Surrogate-model predictions

Fm-3m Pb(100) on Pnma YScO3(100); ML-r2SCAN+rVV10 (remark: this method failed a lab check: work of separation); work of separation (WoS): 0.6 J/m^2
Be(0001) on TiSi(110) (FeB structure); ML-r2SCAN+rVV10 (remark: this method has passed no lab check, and failed one on pairs that react); interfacial cleavage energy: 2.46 J/m^2
tetragonal ZrSiSe(001) on top of cubic ZnGa2O4(100); ML-r2SCAN+rVV10 (remark: this method failed a lab check: work of separation); work of separation (WoS): 0.96 J/m^2
Fm-3m Ir2P(100) on Pnma CuSbS2(001); ML-r2SCAN+rVV10 (remark: this method failed a lab check: work of separation); work of separation (WoS): 2.75 J/m^2
cubic AlSb(110) on top of tetragonal AgAlTe2(101); ML-r2SCAN+rVV10; work of separation (WoS): 0.64 J/m^2
hexagonal VB2(10-12) on top of cubic Ir(110); ML-r2SCAN+rVV10; work of separation (WoS): 5.29 J/m^2
cubic MgAu(111) on top of cubic SrF2(110); ML-r2SCAN+rVV10 (remark: this method failed a lab check: work of separation); work of separation (WoS): 0.96 J/m^2
orthorhombic W2C(101) on top of cubic SrMg(110); ML-r2SCAN+rVV10; work of separation (WoS): 2.58 J/m^2
Fm-3m LaMg3(100) on R-3m Bi(0001); ML-r2SCAN+rVV10; work of separation (WoS): 1.35 J/m^2
hexagonal Ti(10-10) on top of orthorhombic Nb3B4(001); ML-r2SCAN+rVV10; work of separation (WoS): 4.61 J/m^2
TiO2(100) [P4_2/mnm] on top of rhombohedral LiTaO3(11-20); ML-r2SCAN+rVV10; work of separation (WoS): 2.65 J/m^2
Zr(0001)/IrO2(100); ML-r2SCAN+rVV10 (remark: this method has passed no lab check, and failed one on pairs that react); interfacial cleavage energy: 6.34 J/m^2
I4122 CdAs2(100) on Pnma LaLuO3(001); ML-r2SCAN+rVV10; work of separation (WoS): 0.68 J/m^2
orthorhombic NiB(010) on top of tetragonal Co2B(101); ML-r2SCAN+rVV10; work of separation (WoS): 3.75 J/m^2
hexagonal Mg(10-11) on top of tetragonal NbPd3(112); ML-r2SCAN+rVV10; work of separation (WoS): 2.89 J/m^2
hexagonal Ba4Ta2O9(0001) on top of orthorhombic RuP2(010); ML-r2SCAN+rVV10; work of separation (WoS): 0.5 J/m^2
F-43m InAs(110) on Fd-3m Mg2GeO4(110); ML-r2SCAN+rVV10; work of separation (WoS): 1.47 J/m^2
Pm-3m ZrRh3(100) on P63/mmc InGaO3(0001); ML-r2SCAN+rVV10 (remark: this method failed a lab check: work of separation); work of separation (WoS): 2.36 J/m^2
P-6m2 TaN(10-10) on P63/mmc Tm(10-10); ML-r2SCAN+rVV10; work of separation (WoS): 3.42 J/m^2
P4/mbm YB4(100) on P21/m MoTe2(001); ML-r2SCAN+rVV10; work of separation (WoS): 0.98 J/m^2
cubic TaN(100) on top of orthorhombic SrCaSn(100); ML-r2SCAN+rVV10 (remark: this method failed a lab check: work of separation); work of separation (WoS): 0.86 J/m^2
cubic PrH2(110) on top of tetragonal Hf5Te4(110); ML-r2SCAN+rVV10; work of separation (WoS): 1.1 J/m^2
hexagonal Sm(0001) on top of hexagonal Os(0001); ML-r2SCAN+rVV10; work of separation (WoS): 3.91 J/m^2
hexagonal YSF(0001) on top of trigonal CaMg2N2(0001); ML-r2SCAN+rVV10; work of separation (WoS): 0.97 J/m^2
orthorhombic PdGe(011) on top of rhombohedral Ca2PI(0001); ML-r2SCAN+rVV10 (remark: this method failed a lab check: work of separation); work of separation (WoS): 0.3 J/m^2
tetragonal WB(001) on top of cubic Rb2O(111); ML-r2SCAN+rVV10 (remark: this method failed a lab check: work of separation); work of separation (WoS): 0.63 J/m^2
hexagonal WS2(0001) on top of orthorhombic YScO3(110); ML-r2SCAN+rVV10; work of separation (WoS): 0.35 J/m^2
I4/mmm SrGa4(112) on Fd-3m LaPt2(100); ML-r2SCAN+rVV10; work of separation (WoS): 2.14 J/m^2
tetragonal TiAl3(101) on top of tetragonal MnGa(001); ML-r2SCAN+rVV10; work of separation (WoS): 3.5 J/m^2
hexagonal HfB2(10-11) on top of trigonal SnS2(0001); ML-r2SCAN+rVV10 (remark: this method failed a lab check: work of separation); work of separation (WoS): 2.38 J/m^2
Fm-3m Th(100) on Fd-3m C(110); ML-r2SCAN+rVV10 (remark: this method failed a lab check: work of separation); work of separation (WoS): 4.71 J/m^2
Pd(001) on Ti-ended Ti5Si3(10−11) (Mn5Si3 structure); ML-r2SCAN+rVV10 (remark: this method has passed no lab check, and failed one on pairs that react); interfacial cleavage energy: 4.96 J/m^2